ML-r2SCAN+rVV10 predicts that amorphous Sc68Al32 oxynitride with 25% N (remark: a learned potential made the glass) has a Young's modulus of elasticity of 147 GPa.
ML-r2SCAN+rVV10 predicts that Bi2Ca2Sr (P-1) has a shear elastic modulus of 15.2 GPa.
ML-r2SCAN meta-GGA predicts that NaSr4Sb3O12 (Im-3m) has an estimated bandgap of 2.76 eV.
ML-r2SCAN with HSE06 band edges gives the Al_Ge defect in melilite-type ZnBa2Ge2O7 (remark: further charges may be stable) a transition level ε(0/−1) measured from the VBM of 1.50 eV.
ML-r2SCAN meta-GGA predicts that the neutral V_Rh defect in ScCrSi2PdRh2 (I4mm) (Rh-rich) has an energy of formation of 2.05 eV.
ML-HSE06 hybrid DFT gives Sc2CaSe (R-3m) an estimated bandgap of 0.00 eV.
ML-r2SCAN+rVV10 predicts that FeGaCrF8 (P4_2/mmc) has a shear elastic modulus of 43.8 GPa.
ML-r2SCAN meta-GGA gives Sn6HfGe6 (P6/mmm) a ΔHf of 0.10 eV atom⁻¹.